Learned estimates of DFT results for possibly hypothetical materials (not calculations).

| Compound | Space group | System | Theory | Remark | Ionization energy [eV] |
|---|---|---|---|---|---|
| monoclinic Sm$_2$MgSiO$_6$(010) | P2$_1$/c, #14 | - | ML-PBEsol | 4f levels left out | 6.09 |
| SrSn4(PO4)6 | R-3 | (0001) surface | ML-r2SCAN | - | 7.54 |
| cubic RaTe(100) | Fm$\bar{3}$m, #225 | - | ML-r2SCAN+rVV10 | - | 4.45 |
| Ba3TiO5 | I4/mcm | (100) surface | ML-r2SCAN | - | 2.54 |